Machine-learning estimates, not calculations

We ran ML-HSE06 on a complex of Ti on the Hf sublattice and Co at an interstitial site at nearest-neighbour separation in monoclinic HfO2 (P21/c) and found that its binding energy (positive if they attract) (Ti_Hf(-1) + Co_i(+1) → Ti_Hf–Co_i(0)) is 0.69 eV.
When a complex of iron on the gallium site and an Y_Ga substitution in wurtzite GaN is calculated with estimated HSE06, the binding energy (attraction positive) for Fe_Ga(0) + Y_Ga(0) + h⁺ → Fe_Ga–Y_Ga(+1) is 0.13 eV.
When C on Al's site next to Mo on Al's site in zinc-blende AlAs (F-43m) is calculated with ML-estimated HSE06, the binding energy associated with C_Al(-1) + Mo_Al(-1) → C_Al–Mo_Al(-2) is 0.35 eV.
We ran ML-predicted HSE06 on a complex of As occupying one Hf site and Cu at a site normally held by Hf at nearest-neighbour separation in HfZrO4 (Pc) (an ordered alloy) and found that its binding energy, neutral complex from neutral partners is 3.5 eV.